Estimates, from a fitted model

# ML-estimated volume per atom [Å³]; ML-estimated thermal conductivity [W/(m K)]; ML-estimated polycrystalline bulk modulus [GPa]; ML-estimated formation enthalpy [eV/atom]; ML-estimated characteristic Debye temperature [K]
Na2HgH2Cl4O is 19.46, 0.65, 21.3, -1.31, 176
NaRb₂ScI₆ is 41.6, 0.54, 13.2, -1.57, 124
Nd₃Sc₆FeTe₁₁ is 27.3, 1.07, 55, -1.37, 228
CsHoHgTe₃ is 36.5, 0.51, 21.2, -1.11, 128
K₃Sm₃P₄S₁₆ is 24.8, 1.06, 26.5, -1.28, 234
rhombohedral Na₂V₃Cl₈ (R3̄m) is 22.7, 1.61, 22.8, -1.77, 232
BrCdH₃O₅ is 12.10, 1.10, 27.5, -0.67, 260
MgCu is 15.51, 195, 69, -0.10, 341